Machine-learning estimates, not calculations

When a pair made of a fluorine atom occupying a carbon lattice site and a magnesium atom occupying a silicon lattice site in 4H-silicon carbide is calculated with estimated hybrid DFT (HSE06), the association energy for (F_C–Mg_Si)⁰ from F_C⁺¹ + Mg_Si⁻¹ (energy cost of separating the pair) is 3.57 eV.
We ran surrogate hybrid DFT (HSE06) on a pair made of carbon at an interstitial site and cobalt at an interstitial site in monoclinic hafnia and found that its association energy for (C_i–Co_i)⁻⁴ from C_i⁻³ + Co_i⁻¹ (energy cost of separating the pair) is 0.53 eV.
When a pair made of potassium at an interstitial site and vanadium at an interstitial site in c-silicon is calculated with ML-predicted hybrid DFT (HSE06), the association energy for neutral defects (energy cost of separating the pair) is 0.5 eV.